Estimates, from a fitted model

compound | ML-estimated band-gap energy [electron volts]
EuAu2S4: 1.05
Sc0.15AgRh0.85O2 (R-3m): 1.75
Zn2GdInS5: 2.67
S6Cl2O11: 3.91
Zn0.8Hg0.2C4N6: 4.55
K6Mn2Nb3Tl3S16: 1.80
Cu0.27Ga1.7S2.73: 2.57
KScSe2: 2.43
Cs2TmCu3Se4: 1.81
Sr4Ga4SnS12: 3.01
GeI6Rb2: 1.27
Ba3.2Ca0.8PtO6: 2.50
SbI3F8: 2.34
SiSnH2Cl3: 4.54
AlZn2AgTe4 (I-42m): 1.98
FeCr4Se8: 0.62